Estimates for ideal, clean interfaces

Calculations on hexagonal LaGa2(0001) with a cubic TiRu(110) overlayer with ML-predicted r2SCAN+rVV10 yield a work of separation of 3.5 J/m².

With ML-predicted r2SCAN+rVV10, we obtain for the α-MoB-type MoB(110)–Cr(110) interface (remark: this method has passed no lab check, and failed one on pairs that react) a work of separation of 3.9 J/m².

With ML-predicted r2SCAN+rVV10, we obtain for Cmcm ScGe(010) on Pa-3 SrN2O6(100) (remark: this method failed a lab check: work of separation) a work of separation of 2.8 J/m².

Calculations on tetragonal HfO2(101) with a rhombohedral KBrO3(11-20) overlayer with ML-predicted r2SCAN+rVV10 yield a work of separation of 0.6 J/m².

With ML-predicted r2SCAN+rVV10, we obtain for orthorhombic FeP2(001) with an orthorhombic RbO(011) overlayer a work of separation of 0.5 J/m².

With ML-predicted r2SCAN+rVV10, we obtain for Re(0001) on Sc-ended ScB2(11−21) (aluminium diboride structure) (remark: this method has passed no lab check, and failed one on pairs that react) a work of separation of 3 J/m².

Calculations on orthorhombic BaPd(010) with a cubic NbC(100) overlayer with ML-predicted r2SCAN+rVV10 yield a work of separation of 1.1 J/m².

Calculations on Im-3m Mo(110) on P21/m NbSe3(10-1) with ML-predicted r2SCAN+rVV10 yield a work of separation of 2 J/m².

Calculations on cubic InSb(110) with a rhombohedral NaScO2(10-14) overlayer with ML-predicted r2SCAN+rVV10 yield a work of separation of 0.4 J/m².

With ML-predicted r2SCAN+rVV10, we obtain for tetragonal TeO2(100) with a cubic BeS(100) overlayer a work of separation of 1.2 J/m².

With ML-predicted r2SCAN+rVV10, we obtain for Fm-3m Al(100) on F-43m ScAuSn(100) (remark: this method failed a lab check: work of separation) a work of separation of 2.1 J/m².

Calculations on rhombohedral B(11-20) with a monoclinic ZrS3(001) overlayer with ML-predicted r2SCAN+rVV10 yield a work of separation of 1.9 J/m².

Calculations on rhombohedral KYS2(0001) with a cubic Pt(111) overlayer with ML-predicted r2SCAN+rVV10 (remark: this method failed a lab check: work of separation) yield a work of separation of 0.4 J/m².

With ML-predicted r2SCAN+rVV10, we obtain for tetragonal Hf2Si(101) with a hexagonal Re(10-11) overlayer a work of separation of 5.2 J/m².

Calculations on Pm-3m HoTl(110) on I4/mmm TaNi2(001) with ML-predicted r2SCAN+rVV10 yield a work of separation of 3.4 J/m².

Calculations on cubic FeCo(110) with a hexagonal MoN(11-20) overlayer with ML-predicted r2SCAN+rVV10 yield a work of separation of 3.6 J/m².